README: all listed values are machine-learned estimates of what the stated method would give and should not be cited as calculations or measurements. Some random noise has been added.

For the E_bind (neutral defects, isolated defects minus complex) of a defect pair of a vacancy on the zinc sublattice and a titanium dopant on a zinc site in zinc-blende ZnS (F4̄3m), estimated HSE06 yields 4.5 eV.
Estimated E_bind (positive if bound) for neutral pair from neutral constituents for the (S(Ge)–Ta(Si)) defect complex in zinc-blende SiGe (alloy with ordered site occupancy) (estimated HSE06): 1.7 eV.
Method: estimated HSE06; property: binding energy of the complex for neutral pair from neutral constituents (> 0 is attractive); structure: a defect pair of W at an interstitial site and a P substitutional on O in θ-alumina (No. 12); value: 4.87 eV.
The value we adopt for the estimated r²SCAN interface segregation energy of the Ag interstitial placed at the Hf5Ga3-on-Si (100) interface (remark: an idealized interface) is about -2.8 eV.
This section concerns Cr on Si (111) with one Bi atom in place of a host Si atom at the interface (remark: an idealized interface), whose segregation energy (dopant energy at the best interface site minus that inside the semiconductor) in estimated r²SCAN is -0.94 eV.
Based on estimated HSE06, the binding energy (positive if they attract) (between neutral defects) for a Fe_i-Bi_Ge pair in zinc blende SiGe (ordered alloy structure) is estimated at 0.05 eV.
